{"compound": "P41212 TeO2(101)/Aem2 Bi2TeO5(100)", "method": "ML-r²SCAN+rVV10 with HSE06 band edges", "ΔE_v (TeO2 relative to Bi2TeO5) [eV]": -0.57}
{"compound": "GaPSb (Sb content 87.5%)/AlGaSb (Al content 12.5%) interface (substrate: InP(001))", "method": "ML-HSE06 + SOC", "remark": "this method failed a lab check", "ΔE_c (Al0.125Ga0.875Sb relative to GaP0.125Sb0.875) [eV]": 0.06}
{"compound": "I4/mmm Gd2BiO2(001)/Fm-3m ZrO2(111) interface", "method": "ML-r²SCAN+rVV10 with HSE06 band edges", "remark": "this method failed a lab check; 4f levels left out", "Schottky barrier to the conduction band [eV]": 0.55}
{"compound": "Si2N2O(010) (sinoite structure) with a Cu3Au(111) overlayer", "method": "ML-r²SCAN+rVV10 with HSE06 band edges", "Schottky barrier to the conduction band [eV]": 4.37}
{"compound": "trigonal MgGaAu3", "space_group": "P3m1", "method": "ML-DFT-PBEsol", "bulk elastic modulus [GPa]": 110}
{"compound": "monoclinic LiMg2InF8", "space_group": "P2/c", "method": "ML-GW (G0W0@r²SCAN)", "estimated E_gap [eV]": 10.15}
{"compound": "SrBaO2", "space_group": "P4/mmm", "method": "ML-r²SCANh", "static k value": 43.9}
{"compound": "AlAs/In0.375Al0.5Ga0.125As interface (substrate: GaAs(110))", "method": "ML-HSE06 + SOC", "remark": "this method failed a lab check", "ΔE_c (In0.375Al0.5Ga0.125As relative to AlAs) [eV]": 0.00}
{"compound": "CuGaS2", "space_group": "Pnma", "method": "ML-DFT-r2SCAN", "hole mass [m_0]": 1.05}
{"compound": "monolayer WS2 on TaC(100)", "method": "ML-r²SCAN+rVV10", "work per unit area to rigidly separate the interface [J m⁻²]": 0.65}
{"compound": "tetragonal ErBiCr2O8(110) surface", "space_group": "I-4m2", "method": "ML-r²SCAN+rVV10", "γ_surf [J m⁻²]": 0.73}
{"compound": "rhombohedral DyZr3S6", "space_group": "R-3", "method": "ML-DFT-r2SCAN", "plasma frequency ω_p [eV]": 2.60}
{"compound": "trigonal Sc2O2Se", "space_group": "P-3m1", "method": "ML-DFT-r2SCAN", "bulk elastic modulus [GPa]": 139}
{"compound": "bilayer of TaCrSe5", "method": "ML-r²SCAN+rVV10", "remark": "this method failed a lab check", "work of separation [J m⁻²]": 0.389}
{"compound": "tetragonal Sr2CaH4F2", "space_group": "I4/mmm", "method": "ML-r²SCAN, averaged at 300 K, over all directions", "mean hole effective mass m_h* [m_0]": 0.59}
{"compound": "monoclinic Ba2Ga3Al", "space_group": "Cm", "method": "ML-r²SCAN, from the Fermi surface", "mean free-carrier plasma frequency ω_pl [eV]": 2.42}
{"compound": "1L-Bi2Te3 supported on Tl(10-10)", "method": "ML-r²SCAN+rVV10 with HSE06 band edges", "remark": "this method failed a lab check", "Schottky barrier to the conduction band [eV]": -0.81}
{"compound": "trigonal Nb3SBr3Cl4", "space_group": "P3m1", "method": "ML-r²SCAN+rVV10", "hole mass [m_0]": 9.7}
{"compound": "trigonal SnPS2", "space_group": "P-3m1", "method": "ML-DFT-r2SCAN", "bulk elastic modulus [GPa]": 22.2}
{"compound": "tetragonal zirconium silicate (ZrSiO4)", "space_group": "I41/a", "system": "Nb_Zr center", "method": "ML-r²SCAN with HSE06 band edges", "remark": "further charges may be stable", "charge-state transition level (0/-1) referenced to the VBM [eV]": 5.56}
{"compound": "amorphous W54Ni23Y23", "method": "ML-DFT-r2SCAN", "remark": "a learned potential made the glass; the modulus is about 15% above a fully relaxed glass's", "tensile modulus [GPa]": 106}
{"compound": "tetragonal CaPd2Al2(101) surface", "space_group": "I4/mmm", "method": "ML-DFT-r2SCAN", "ΔE_OH* (r2SCAN) [eV]": -1.96}
{"compound": "film of Fd-3m ZnAl2O4(111) on R-3m Bi4Se3(0001)", "method": "ML-r²SCAN+rVV10", "remark": "this method failed a lab check", "work of separation [J m⁻²]": 1.21}
{"compound": "1L-WSe2 supported on Ru(0001)", "method": "ML-r²SCAN+rVV10", "work per unit area to rigidly separate the interface [J m⁻²]": 1.30}